# Surrogate-model predictions

crystal & symmetry & theory & estimated E_gap [eV] \\
\hline
Li3Se4V & No. 31 & ML-hybrid DFT (HSE06) & 2.16 \\